Machine-learning estimates, not calculations

formula & method & remark & work of separation [J m⁻²] \\
\hline
KHoS$_{2}$(0001) [R-3m] covered by Cu(110) [Fm-3m] & ML-r2SCAN+rVV10 & this method failed a lab check: work of separation & 0.4 \\
I4/mmm Gd2BiO2(001) on P213 PdGa(110) & ML-r2SCAN+rVV10 & - & 2.5 \\
PtCoO$_{2}$(0001) [R-3m] covered by V$_{3}$Si(100) [Pm-3n] & ML-r2SCAN+rVV10 & - & 6.6 \\
Ir(111) on InTaO4(−111) (wolframite structure) & ML-r2SCAN+rVV10 & this method failed a lab check: a work of adhesion's change between two substrates & 1.3 \\
RuAl(110)–WSi$_{2}$(110) interface & ML-r2SCAN+rVV10 & this method has passed no lab check, and failed one on pairs that react & 4.6 \\
PbClF(001) [P4/nmm] covered by CuI(110) [F-43m] & ML-r2SCAN+rVV10 & - & 0.2 \\
VRh$_{3}$(100) [Pm-3m] covered by TiH$_{2}$(101) [I4/mmm] & ML-r2SCAN+rVV10 & - & 4 \\
R-3m RbLuSe2(0001) on F-43m InAs(111)A & ML-r2SCAN+rVV10 & - & 0.3 \\
Ga$_{2}$O$_{3}$(100) [C2/m] covered by In(110) [I4/mmm] & ML-r2SCAN+rVV10 & this method failed a lab check: work of separation & 0.5 \\
Ag(001)–GaN(11−20) interface & ML-r2SCAN+rVV10 & this method failed its lab check & 1.2 \\
P63/mmc Re(0001) on Imm2 SrSi6N8(010) & ML-r2SCAN+rVV10 & this method failed a lab check: work of separation & 2.9 \\
Sr$_{2}$In$_{2}$O$_{5}$(100) [Ima2] covered by Ag(100) [Fm-3m] & ML-r2SCAN+rVV10 & this method failed a lab check: work of separation & 1.4 \\
TaN(11-20) [P-6m2] covered by Hf$_{5}$Si$_{3}$(0001) [P6$_{3}$/mcm] & ML-r2SCAN+rVV10 & - & 4.1 \\
Im-3m Ta(110) on P-6m2 MoC(11-20) & ML-r2SCAN+rVV10 & - & 5.1 \\
P63/mmc Co(0001) on Pm-3m BaSnO3(110) & ML-r2SCAN+rVV10 & this method failed a lab check: work of separation & 2.2 \\
Cr$_{3}$Si(100) [Pm-3n] covered by YB$_{4}$(001) [P4/mbm] & ML-r2SCAN+rVV10 & - & 4 \\
Sr$_{3}$Sn$_{2}$O$_{7}$(100) [Cmcm] covered by PbS(100) [Fm-3m] & ML-r2SCAN+rVV10 & - & 1.2 \\
WSi$_{2}$(101) [I4/mmm] covered by IrO$_{2}$(110) [P4$_{2}$/mnm] & ML-r2SCAN+rVV10 & - & 3 \\
TbNiSb(110) [F-43m] covered by Al(110) [Fm-3m] & ML-r2SCAN+rVV10 & this method failed a lab check: work of separation & 1.8 \\
I4/mcm Mo5Si3(110) on Fm-3m NaI(100) & ML-r2SCAN+rVV10 & this method failed a lab check: work of separation & 0.8 \\
MoTe$_{2}$(0001) [P6$_{3}$/mmc] covered by Ca(111) [Fm-3m] & ML-r2SCAN+rVV10 & this method failed a lab check: work of separation & 1 \\
WSe$_{2}$(0001) [P6$_{3}$/mmc] covered by Bi$_{2}$O$_{2}$S(110) [Pnnm] & ML-r2SCAN+rVV10 & - & 0.3 \\
WSi$_{2}$(001) [I4/mmm] covered by Ni$_{3}$N(0001) [P6$_{3}$22] & ML-r2SCAN+rVV10 & - & 4.9 \\
SnO$_{2}$(100) [P4$_{2}$/mnm] covered by Cu$_{2}$CdSnS$_{4}$(001) [I-42m] & ML-r2SCAN+rVV10 & - & 0.4 \\